Output of a DFT surrogate for known or invented materials:

formula  space group  case  functional  remark  result
TaSi4N7  F-43m  C on N's site, in the growth that favours it most  ML-r²SCAN with HSE06 band edges  further charges may be stable  formation energy with the Fermi level at midgap 1.95 eV
Mo3La on amorphous ZrO2  -  -  ML-r²SCAN  a learned potential made the glass; this method failed a lab check  effective workfunction Φ_eff 3.59 eV